Estimates for ideal, clean interfaces

With ML-predicted r2SCAN+rVV10, we obtain for Fddd BaAu2P4(001) on Pmmm KAuO2(011) a work of separation per unit area of 0.55 J m⁻².
Calculations on Sn(100) in contact with Sr-terminated SrSnO$_3$(010) with ML-predicted r2SCAN+rVV10 (remark: this method failed a lab check: a work of adhesion's change between two substrates) yield an interface separation energy of 0.75 J m⁻².